Machine-learning estimates, not calculations

Task: estimate the ML-HSE result for the N_O–B_Be center in bromellite (beryllium oxide) (remark: shallow levels aren't counted).
Answer: transition level above valence band (+1/0) 1.29 eV

Q: What does ML-HSE give for Be on Si's site next to a vacancy of N in beta-Si3N4 [P63/m] (remark: shallow levels aren't counted)?
A: The transition level above valence band (-1/-2) is 4.85 eV.

Q: What does ML-predicted HSE give for the C_i–Sn_Al center in wurtzite aluminum nitride (remark: shallow levels aren't counted)?
A: The transition level above valence band (+2/+1) is 1.66 eV.

Task: estimate the ML-estimated HSE result for the Mn_Ga–Cd_Ga center in zinc-blende gallium phosphide (remark: shallow levels aren't counted).
Answer: transition level above valence band (0/-1) 0.07 eV

Q: What does ML-HSE give for the Mg_Mo–Hf_Mo center in 2H-molybdenum disulfide [P63/mmc, #194] (remark: shallow levels aren't counted)?
A: The transition level above valence band (-2/-3) is 1.29 eV.

Q: What does estimated HSE give for the Cl_O–Be_Zr center in monoclinic zirconia (remark: shallow levels aren't counted)?
A: The transition level above valence band (+1/-1) is 1.32 eV.

Q: What does ML-predicted HSE give for Mo on La's site next to Ta on Al's site in rhombohedral LaAlO3 [R-3c] (remark: shallow levels aren't counted)?
A: The transition level above valence band (+5/+4) is 1.67 eV.

Task: estimate the ML-HSE result for B on Mg's site next to P on Mg's site in MgO [Fm-3m] (remark: shallow levels aren't counted).
Answer: transition level above valence band (+2/0) 4.67 eV

Q: What does ML-estimated HSE give for the Si_O–P_O center in zincite (zinc oxide) (remark: shallow levels aren't counted)?
A: The transition level above valence band (0/-1) is 2.04 eV.

Q: What does surrogate HSE give for the N_i–Ca_Hf center in monoclinic hafnium oxide [P21/c, #14] (remark: shallow levels aren't counted)?
A: The transition level above valence band (0/-1) is 2.5 eV.

Task: estimate the estimated HSE result for Ga on B's site next to interstitial Cl in h-BN [P63/mmc] (remark: shallow levels aren't counted).
Answer: transition level above valence band (+1/-1) 3.22 eV

Q: What does surrogate HSE give for the N_i–P_C center in cubic diamond (carbon) (remark: shallow levels aren't counted)?
A: The transition level above valence band (+2/+1) is 0.3 eV.

Q: What does ML-estimated HSE give for B on Al's site next to Zr on Al's site in alpha-Al2O3 [R-3c] (remark: shallow levels aren't counted)?
A: The transition level above valence band (+2/+1) is 0.49 eV.

Q: What does surrogate HSE give for the Al_Hf–Ag_Zr center in monoclinic HZO [Pc, #7] (ordered alloy) (remark: shallow levels aren't counted)?
A: The transition level above valence band (-2/-3) is 2.07 eV.

Task: estimate the ML-HSE result for the P_O–Li_Si center in quartz (silica) [P3221, #154] (remark: shallow levels aren't counted).
Answer: transition level above valence band (+3/+2) 1.87 eV

Q: What does ML-predicted HSE give for the Ta_W–La_W center in tungstenite (tungsten disulfide) [P63/mmc, #194] (remark: shallow levels aren't counted)?
A: The transition level above valence band (0/-1) is 0.53 eV.

Q: What does ML-predicted HSE give for As on N's site next to Nb on Si's site in Si2N2O [Cmc21] (remark: shallow levels aren't counted)?
A: The transition level above valence band (+3/+2) is 0.09 eV.

Task: estimate the ML-estimated HSE result for the F_i–B_C center in zinc-blende silicon carbide (remark: shallow levels aren't counted).
Answer: transition level above valence band (+1/0) 0.83 eV

Q: What does estimated HSE give for the Mn_i–Se_Si center in diamond cubic silicon (remark: shallow levels aren't counted)?
A: The transition level above valence band (+1/0) is 1.05 eV.

Task: estimate the surrogate HSE result for the K_i–F_i center in hexagonal lanthanum oxide (remark: shallow levels aren't counted).
Answer: transition level above valence band (+1/0) 0.83 eV

Task: estimate the estimated HSE result for the Na_Cu–Fe_Cu center in cubic cuprous oxide [Pn-3m, #224] (remark: shallow levels aren't counted).
Answer: transition level above valence band (+1/0) 1.31 eV

Task: estimate the ML-estimated HSE result for Ge on Ga's site next to interstitial H in zinc-blende GaAs [F-43m] (remark: shallow levels aren't counted).
Answer: transition level above valence band (+2/0) 0.37 eV

Task: estimate the estimated HSE result for C on O's site next to Ti on Ge's site in alpha-quartz GeO2 [P3121] (remark: shallow levels aren't counted).
Answer: transition level above valence band (+1/0) 2.84 eV

Task: estimate the ML-predicted HSE result for the Ga_Zn–As_Zn center in zinc-blende ZnS (remark: shallow levels aren't counted).
Answer: transition level above valence band (+2/0) 1.74 eV